ML-r²SCAN+rVV10 with HSE06 band edges gives Au(111)/rutile-type MgF2(101) a barrier height Φ_Bn of 3.98 eV. ML-r²SCAN+rVV10 with HSE06 band edges predicts that NiAl(110)/calcite-type CaCO3(10−14) has a barrier height Φ_Bn of 3.44 eV.